{"compound": "Zr3Sb2O8", "space_group": "R-3", "method": "ML-HSE", "predicted band-gap energy [eV]": 0.46}